ML-r2SCAN+rVV10 predicts that 1L ZrS3 on a Ru (0001) electrode has an unrelaxed work of separation W_sep of 2.99 J/m2.

ML-HSE06 predicts that amorphous Si0.87Ti0.13Ox (remark: a learned potential made the glass) has a predicted band gap including tail states of 5.35 eV.

ML-r2SCAN+rVV10 predicts that C18H12O6Hg (P-6) has a formation energy from the elements of -0.25 eV per atom.

ML-r2SCAN+rVV10 predicts that amorphous Al80B16Ti4 oxide (remark: a learned potential made the glass) has a volumetric mass density of 3.06 g cm⁻³.

ML-r2SCAN predicts that KBi2O3F (P21/m) has an effective mass (holes) of 2.12 m_e.

ML-r2SCAN predicts that Be2Co4GaP (C2/m) has a predicted band gap of 0.00 eV.

ML-r2SCAN predicts that Hf6N3SeS2 (C2/m) has a B_0 of 184 GPa.

ML-r2SCAN+rVV10 predicts that CsTe (R3m) (remark: without LO-TO splitting) has an ω_max(Γ) of 159 cm^-1.

ML-r2SCAN predicts that an amorphous SiO2/HfO2 stack with an oxide layer whose cations are 75% strontium and 25% indium (remark: a learned potential made the glass; this method failed a lab check; the HfO2 is largely crystalline) has a Vth change of -0.985 V.

ML-r2SCAN with HSE06 band edges predicts that NbRh on InAlP2(001) (remark: this method failed a lab check) has an E_c − E_F at the interface of 1.02 eV.

ML-r2SCAN predicts that the (130) facet of WRu2Hf (Cmcm) has a specific surface energy of 2.62 J/m2.

ML-r2SCAN+rVV10 with HSE06 band edges gives a cubic Ir3Ge7 (110) contact on monoclinic SrNb2O6 (011) (remark: this method failed a lab check) an E_c − E_F at the interface of 0.91 eV.

an ML model of a dielectric-dependent hybrid + spin-orbit coupling gives the SrHf0.5Ti0.5O3/SrSn0.5Ti0.5O3 heterojunction, pseudomorphic on SrTiO3(001) (remark: this method failed a lab check) a ΔE_v (first layer relative to the second layer) of 0.21 eV.

ML-HSE06 predicts that Ca3Zn3Fe3Ni17 (I4/mmm) has a predicted band gap of 0.00 eV.

ML-r2SCAN gives the (01-12) facet of YLiSe2 (R-3m) an E_vac − E_VBM of 5.68 eV.

ML-HSE06 predicts that C17H18Sb2O3 (Cm) has a predicted band gap of 4.06 eV.

ML-r2SCAN predicts that SmZr2Ru (Imm2) has a plasma energy ħω_p of 3.48 eV.

ML-r2SCAN, quasi-harmonic to first order gives Ag3Al (Pm-3m) a r²SCAN orientation-averaged coefficient of linear thermal expansion at 300 K of 20.8 ppm/K.

ML-r2SCAN predicts that HfNi6Sb (Pmm2) has a B_0 of 195 GPa.

ML-r2SCAN and r2SCAN+rVV10 gives In2AlSb3 (I-4m2) an ε_s of 14.7.

ML-r2SCAN gives a neutral missing osmium atom in Zr3Os2Hg2 (I4/mmm) (at the Os-rich extreme) a formation enthalpy of 1.99 eV.

ML-HSE06 predicts that amorphous Ge0.52Mg0.48O1.52 (remark: a learned potential made the glass) has a predicted band gap including tail states of 4.55 eV.

ML-r2SCAN gives the Ta5Si3/InAs (110) interface an interfacial energy of 1.38 J/m2.

ML-r2SCAN+rVV10 gives the (110) facet of ScBr (scandium monobromide) (C2/m) a specific surface energy of 0.27 J/m2.

ML-r2SCAN+rVV10 predicts that amorphous Ta89Si9Ga2 oxide (remark: a learned potential made the glass) has an energy of formation of -3.01 eV per atom.

ML-r2SCAN gives La2Ho2CN2O6 (P-3m1) a formation energy from the elements of -2.91 eV per atom.

ML-r2SCAN predicts that amorphous Si0.45B0.32Sr0.14Ti0.09O1.7 (remark: a learned potential made the glass) has a low-frequency dielectric constant of 6.01.

ML-r2SCAN+U gives the (100) facet of Na6MnF8 (Fm-3m) (from the bulk band edges) an E_vac − E_VBM of 4.61 eV.

ML-r2SCAN predicts that the (151) facet of Fe5Al7 (Cmmm) has a work function Φ of 4.46 eV.

ML-r2SCAN predicts that the (013) facet of BaCu2P4 (Fddd) has a work function Φ of 3.89 eV.

ML-r2SCAN+rVV10 gives the (102) surface of BeAl2GeAs4 (I-42m) an E_vac − E_VBM of 5.38 eV.

ML-r2SCAN+rVV10 gives Rh (001) on top of PbWO4 (101) (remark: this method failed a lab check) a work of separation (WoS) of 1.00 J/m2.